Estimates for ideal, clean interfaces

the HfIr₃(100)/Ba₃GeO(010) interface was studied in ML-r2SCAN+rVV10 (remark: this method failed a lab check: work of separation), where its work of separation W_sep equals 1.56 J m-2. Within ML-r2SCAN+rVV10, the MgI₂(01-11)/RbTbSe₂(10-11) interface is found to have a work of separation W_sep of 0.56 J m-2. Within ML-r2SCAN+rVV10, the Pd₄S(110)/Cu₆Sn₅(001) interface is found to have a work of separation W_sep of 3.35 J m-2. the Co₂B(101)/PtTe₂(0001) interface was studied in ML-r2SCAN+rVV10, where its work of separation W_sep equals 1.71 J m-2. the Ag₂BaSnSe₄(001)/BaGeF₆(10-10) interface was studied in ML-r2SCAN+rVV10, where its work of separation W_sep equals 0.48 J m-2. Within ML-r2SCAN+rVV10, the ZrSe₃(001)/SiO₂(110) [I-42d] interface is found to have a work of separation W_sep of 0.26 J m-2. Within ML-r2SCAN+rVV10, P-421m BaTe3(001) on Pm-3m SrTiO3(100) is found to have a work of separation W_sep of 0.4 J m-2. P-3c1 Mg4Nb2O9(0001) on R-3 ZnTiO3(0001) was studied in ML-r2SCAN+rVV10, where its work of separation W_sep equals 2.59 J m-2. Within ML-r2SCAN+rVV10, the PbTe(111)/BaZnOS(011) interface is found to have a work of separation W_sep of 0.51 J m-2. Within ML-r2SCAN+rVV10, the HfRu(100)/La₂SiO₅(010) interface (remark: this method failed a lab check: work of separation) is found to have a work of separation W_sep of 1.48 J m-2. the TaTe₂(20-1)/LiC(011) interface was studied in ML-r2SCAN+rVV10 (remark: this method failed a lab check: work of separation), where its work of separation W_sep equals 0.35 J m-2. the CaZn₂As₂(10-11)/PbClF(001) interface was studied in ML-r2SCAN+rVV10, where its work of separation W_sep equals 0.43 J m-2. the TiC(100)/BP(100) interface was studied in ML-r2SCAN+rVV10 (remark: this method failed a lab check: work of separation), where its work of separation W_sep equals 3.35 J m-2. the Co₂MnGe(111)/MgO(100) interface was studied in ML-r2SCAN+rVV10 (remark: this method failed a lab check: work of separation), where its work of separation W_sep equals 1.36 J m-2. Within ML-r2SCAN+rVV10, the NbGa₃(101)/MnIr(110) interface is found to have a work of separation W_sep of 3.89 J m-2. Within ML-r2SCAN+rVV10, the Pt₃Ge(112)/TiS₃(10-1) interface (remark: this method failed a lab check: work of separation) is found to have a work of separation W_sep of 1.28 J m-2. P-3m1 Ag2F(10-10) on Fm-3m Co2MnGa(110) was studied in ML-r2SCAN+rVV10, where its work of separation W_sep equals 2.1 J m-2. Within ML-r2SCAN+rVV10, the Na(110)/Mg₂Ge(110) interface (remark: this method failed a lab check: work of separation) is found to have a work of separation W_sep of 0.77 J m-2. Pm-3m ScPt(110) on Pbcn AlTaO4(010) was studied in ML-r2SCAN+rVV10 (remark: this method failed a lab check: work of separation), where its work of separation W_sep equals 2.08 J m-2. Within ML-r2SCAN+rVV10, I-42d CuPN2(101) on P-3m1 BaMg2P2(10-11) is found to have a work of separation W_sep of 1.99 J m-2. the Ti₂N(210)/NaBr(100) interface was studied in ML-r2SCAN+rVV10 (remark: this method failed a lab check: work of separation), where its work of separation W_sep equals 0.57 J m-2. the CaO(100)/BAsO₄(100) interface was studied in ML-r2SCAN+rVV10, where its work of separation W_sep equals 0.5 J m-2. Within ML-r2SCAN+rVV10, the TaC(100)/V₃B₂(110) interface is found to have a work of separation W_sep of 4.79 J m-2. the ScS(100)/Hf₂Te(001) interface was studied in ML-r2SCAN+rVV10, where its work of separation W_sep equals 1.08 J m-2. the RuB₂(110)/SnF₄(001) interface was studied in ML-r2SCAN+rVV10 (remark: this method failed a lab check: work of separation), where its work of separation W_sep equals 0.81 J m-2. Within ML-r2SCAN+rVV10, Pnma Ni3B(010) on P63/mmc Zn(10-10) is found to have a work of separation W_sep of 3.72 J m-2. Within ML-r2SCAN+rVV10, the CuInS₂(110)/ScF₃(110) interface is found to have a work of separation W_sep of 0.94 J m-2. Within ML-r2SCAN+rVV10, the NiSi₂(111)/BaSrTi₂O₆(100) [perovskite (110)] interface (remark: this method failed a lab check: work of separation) is found to have a work of separation W_sep of 1.34 J m-2. the Pt₂Si(112)/Sr₂TiO₄(110) interface was studied in ML-r2SCAN+rVV10 (remark: this method failed a lab check: work of separation), where its work of separation W_sep equals 1.17 J m-2. Within ML-r2SCAN+rVV10, the SrAgP(10-10)/MgO(100) interface is found to have a work of separation W_sep of 0.52 J m-2. Within ML-r2SCAN+rVV10, Be(0001)/VSi₂(11−21) (remark: this method has passed no lab check, and failed one on pairs that react) is found to have a work of separation W_sep of 2.77 J m-2. Within ML-r2SCAN+rVV10, NiAl(110)/Sn-terminated SrSnO₃(010) (remark: this method failed a lab check: a work of adhesion's change between two substrates) is found to have a work of separation W_sep of 2.03 J m-2.